Surrogate-model predictions for real and hypothetical materials (not simulated directly)

Formula & Symmetry & System & Theory & Remark & Result \\
\hline
BL TaCo$_2$Te$_2$ & - & - & ML-r2SCAN+rVV10 & this method failed a lab check & work of separation 0.378 J m⁻² \\
non-crystalline Ta$_2$O$_5$-Sc$_2$O$_3$-HfO$_2$ (32.3 mol% Ta$_2$O$_5$ and 25.2 mol% Sc$_2$O$_3$, balance HfO$_2$) & - & - & ML-r2SCAN+rVV10 & a learned potential made the glass & mass density (ρ) 7.34 g/cc \\
Li2CaAl2O2N2 & P42/m & - & ML-r2SCAN+rVV10 & - & B$_0$ 125 GPa \\
Al$_{11}$Co$_2$NiSc$_7$Tc$_7$ & P3m1, No. 156 & - & ML-DFT-r2SCAN & - & shear modulus μ 64 GPa \\
VAl3 & Pm-3m & - & ML-DFT-r2SCAN & - & ρ(300 K) 17.3 μΩ·cm \\
(100)-oriented B$_3$O$_6$Sc surface & C2, No. 5 & from the bulk band edges & ML-DFT-r2SCAN & - & VBM depth below vacuum 7.86 eV \\
Cu$_4$Hf$_3$O$_{18}$V$_3$ & R$\bar{3}$, No. 148 & - & ML-DFT-r2SCAN & - & electron effective mass 7.1 m₀ \\
Cd-doped Al at 700 K & - & - & ML-DFT-r2SCAN & - & GB segregation free energy -0.37 eV \\